Estimates, from a fitted model

For each compound: ML-estimated bandgap [electronvolts]; ML-estimated tensile modulus [GPa]; ML-estimated melting point T_m [K]
LaCo2O5, 1.0 160 1684
La3ZnPbS7, 2.4 74 1564
Mg4Be21As18, 1.3 120 1699
Mg0.4Sr1.6NH, 1.8 90 1331
CsZn4In5S12, 2.8 56 1287
Ag1.98Au0.02Se, 0.33 36 1098
K2NaMgCl6, 6.7 30 826
AgIn(SiSe3)2, 1.8 44 1077
Cs0.96Rb0.04Ge5BO12, 4.9 110 1372
Sr1.99Pb0.01PdP2O8, 2.5 77 1488
AgB(CAs)4, 3.1 12 536
SrAsBrO2, 3.8 56 1069
Cs1.8Ag0.2O3, 1.8 20 759
Pb4.8Eu0.2Bi6Se14, 0.42 53 1039
Cd0.97Mg0.03S [F-43m], 2.5 47 1589
Sr0.16GePb1.84S4, 2.1 41 1037